Surrogate-model predictions

HfZrO4 (Pc), complex of the Cu interstitial and the Be interstitial at nearest-neighbour separation, an ordered alloy / ML-HSE06 (remark: shallow levels aren't counted) / charge transition level (+1/-1) below the conduction band minimum: 0.85 eV
monoclinic ZrO2 (P21/c), zirconium vacancy beside yttrium substituting for zirconium / ML-predicted HSE06 (remark: shallow levels aren't counted) / transition level below conduction band (-3/-5): 2.92 eV